Output of a DFT surrogate for real and hypothetical materials (not first-principles results)

amorphous Al59Si41 oxynitride with 27% N; ML-DFT-r2SCAN (remark: a learned potential made the glass); formation energy -2.5 eV/atom